According to ML-r²SCAN shifted to the HSE06 gap, SrMgNbO₄F in C2/c has a 589 nm absorption coefficient due to k-conserving transitions of 0.0 per μm.
At the ML-r2SCAN level, FeSnH7 in P21 shows a refractive index of 2.62.
According to ML-r2SCAN, Pt₂InS₃ in P-3m1 has a DOS at the Fermi level of 0.239 per eV per atom.
According to ML-HSE06 + SOC, GaAs/In0.375Al0.625As0.5625Sb0.4375 on In0.3125Al0.6875P(110) has a predicted bandgap of the second layer of 0.77 eV.
At the ML-r2SCAN level, AcBi2AuO6 in P-1 shows a predicted minimum direct energy gap of 1.78 eV.
At the ML-r2SCAN level, Rb₂Bi(IO₃)₅ in Aem2 shows a mh* along c of 2.93 m0.
According to ML-r²SCAN with HSE06 band edges, Sn on Si's site in Ag4CdSi2S7 in Cc (in the growth that favours it most) (remark: further charges may be stable) has a defect formation energy at the valence band maximum (q = +1) of 0.42 eV.
At the ML-r2SCAN level, HfNiP₂ in P4/nmm shows a maximum local moment m_max of 0.50 μB.